Estimates, from a fitted model

Table. ML-estimated modulus of compression [GPa].
AgPdGe3 is 97
La1 O4 Rb1 Ti1 (P4/nmm) is 88
La1 O3 Tb1 is 143
K9TaAlI3O19 is 44.4
Cr2 O8 Sb1 Ta1 is 195
Au0.95Ru0.05Ta3 is 225
Be4 H2 Se9 Si2 is 31.6
InTa3 (Pm-3n) is 189